amorphous Hf87Sr13 oxynitride with 32% N was studied in ML-r2SCAN+rVV10 (remark: a learned potential made the glass), where its E_form equals -3.02 eV/atom.